ML-r²SCAN+rVV10 gives a neutral Te monovacancy (V<sub>Te</sub>) in CaBi<sub>2</sub>Te<sub>4</sub> (R-3m) (Te-rich growth conditions) a formation energy of 2.1 eV. ML-r2SCAN predicts that a neutral Hf monovacancy (V<sub>Hf</sub>) in Pd<sub>2</sub>MnHf (Fm-3m) (Hf-rich growth conditions) has a formation energy of 2.4 eV. ML-r²SCAN+rVV10 gives a neutral Ir monovacancy (V<sub>Ir</sub>) in YIr<sub>4</sub>Te<sub>7</sub> (P-3m1) (Ir-rich growth conditions) a formation energy of 0.1 eV. ML-r²SCAN+rVV10 gives a neutral Bi monovacancy (V<sub>Bi</sub>) in HgSnBi<sub>2</sub> (I-42d) (Bi-rich growth conditions) a formation energy of 0.8 eV. ML-r2SCAN predicts that a neutral In monovacancy (V<sub>In</sub>) in TiZn<sub>7</sub>In<sub>5</sub>Pd<sub>10</sub> (Cmm2) (In-rich growth conditions) has a formation energy of 1.3 eV. ML-r2SCAN predicts that a neutral B monovacancy (V<sub>B</sub>) in CaBeBCN (Fmmm) (B-rich growth conditions) has a formation energy of 4.5 eV. ML-r2SCAN predicts that a neutral S monovacancy (V<sub>S</sub>) in YIn<sub>3</sub>S<sub>6</sub> (I4<sub>1</sub>/amd) (S-rich growth conditions) has a formation energy of 2.3 eV. ML-r2SCAN gives a neutral Ga monovacancy (V<sub>Ga</sub>) in Rh<sub>2</sub>GaAl (Fm-3m) (Ga-rich growth conditions) a formation energy of 1.0 eV. ML-r²SCAN+rVV10 gives a neutral S monovacancy (V<sub>S</sub>) in ZnGa<sub>2</sub>Te<sub>2</sub>S<sub>2</sub> (C2) (S-rich growth conditions) a formation energy of 2.8 eV. ML-r2SCAN predicts that a neutral Ni monovacancy (V<sub>Ni</sub>) in Y<sub>3</sub>Ni<sub>3</sub>Ga<sub>8</sub> (Cm) (Ni-rich growth conditions) has a formation energy of 1.1 eV. ML-r2SCAN predicts that a neutral N monovacancy (V<sub>N</sub>) in Ca<sub>2</sub>UHfN<sub>4</sub> (P2/m) (N-rich growth conditions) has a formation energy of 4.0 eV. ML-r2SCAN gives a neutral Cd monovacancy (V<sub>Cd</sub>) in Na<sub>2</sub>Cd<sub>4</sub>S<sub>3</sub> (C2/m) (Cd-rich growth conditions) a formation energy of 0.5 eV. ML-r²SCAN+rVV10 gives a neutral Li monovacancy (V<sub>Li</sub>) in LiGdPtSn (F-43m) (Li-rich growth conditions) a formation energy of 0.8 eV. ML-r2SCAN predicts that a neutral Na monovacancy (V<sub>Na</sub>) in Na<sub>4</sub>PbGe<sub>2</sub>S<sub>6</sub> (C2) (Na-rich growth conditions) has a formation energy of 3.0 eV. ML-r2SCAN predicts that a neutral S monovacancy (V<sub>S</sub>) in Ba<sub>16</sub>O<sub>15</sub>S (Im-3m) (S-rich growth conditions) has a formation energy of 5.5 eV. ML-r²SCAN+rVV10 gives a neutral Hg monovacancy (V<sub>Hg</sub>) in hexagonal mercury monoxide (Hg-rich growth conditions) a formation energy of 2.9 eV. ML-r2SCAN predicts that a neutral Se monovacancy (V<sub>Se</sub>) in Cu<sub>3</sub>Ti<sub>3</sub>Se<sub>8</sub> (Cmcm) (Se-rich growth conditions) has a formation energy of 1.4 eV. ML-r2SCAN predicts that a neutral Mo monovacancy (V<sub>Mo</sub>) in CaMo<sub>2</sub>O<sub>7</sub> (P2<sub>1</sub>/c) (Mo-rich growth conditions) has a formation energy of 10.9 eV. ML-r²SCAN+rVV10 gives a neutral S vacancy in Rb2Ge2S5 (C2/c) (S-rich) a formation energy of 1.2 eV. ML-r2SCAN predicts that a neutral O monovacancy (V<sub>O</sub>) in In<sub>6</sub>MoO<sub>12</sub> (R-3) (O-rich growth conditions) has a formation energy of 3.7 eV. ML-r2SCAN predicts that a neutral N vacancy in Ga2WN4 (I-42d) (N-rich) has a formation energy of 2.8 eV. ML-r2SCAN gives a neutral Cu monovacancy (V<sub>Cu</sub>) in Cu<sub>2</sub>SnSiS<sub>4</sub> (I-42m) (Cu-rich growth conditions) a formation energy of 0.3 eV. ML-r2SCAN predicts that a neutral N monovacancy (V<sub>N</sub>) in Sc<sub>2</sub>Al<sub>2</sub>N<sub>5</sub> (I4/mmm) (N-rich growth conditions) has a formation energy of -0.8 eV. ML-r2SCAN gives a neutral Al monovacancy (V<sub>Al</sub>) in trititanium aluminide (Pm-3n) (Al-rich growth conditions) a formation energy of 3.8 eV.